According to ML-r2SCAN, MnHfF6 (R-3, no. 148) has an asymptotic Curie temperature of -22 K.

According to ML-HSE06, the (100) face of Cs3SnF7 (P4/mbm, no. 127) (from the bulk band edges) has a CBM depth below vacuum of 0.94 eV.

At the ML-r2SCAN level, Ba2SrC4N2 (P2_1/c, no. 14) shows a highest phonon frequency ω_max of 1970 cm-1.

According to ML-r2SCAN, Sc5Co2 (C2/c, no. 15) has a width of the photon-energy range with hyperbolic dispersion of 0.000 eV.

At the ML-r2SCAN level, Gd2Ti3O9 (C2/m, no. 12) shows a 12 component of the elastic stiffness tensor in Voigt notation of 117 GPa.

According to ML-r2SCAN, Tl6AsTe2 (P-62m, no. 189) has an imaginary part of the interband dielectric function at 1 eV of 14.6.

At the ML-r2SCAN level, LaAl8 (I4/mmm, no. 139) shows a density of states at the Fermi level of 0.461 per eV per atom.

According to ML-r²SCAN+rVV10, SnBi6 (R-3m, no. 166) has a net magnetization of 0.000 μ_B/atom.